# Surrogate-model predictions for possibly hypothetical materials (not first-principles results)

compound & symmetry & functional & stiffness matrix element C66 [GPa] \\
\hline
Y₃FeO₃ & C2/m & ML-DFT (r2SCAN) & 67.3 \\
ZrRhAu & Cmcm & ML-DFT (r2SCAN) & 64.8 \\
LaPtHf4 & Cmcm & ML-DFT (r2SCAN) & 45.7 \\
Y₂RhPt & P4/mmm & ML-DFT (r2SCAN) & 36.3 \\
Ba₂YNiPO₃ & P4/nmm & ML-DFT (r2SCAN) & 59.8 \\
Ba₃Zn₂In₂ & C2/m & ML-DFT (r2SCAN) & 12.5 \\
Ta₄ZnC₂ & Cmcm & ML-DFT (r2SCAN) & 183.4 \\
Ga₆OBr₁₁ & Cm & ML-r2SCAN+U & 7.7 \\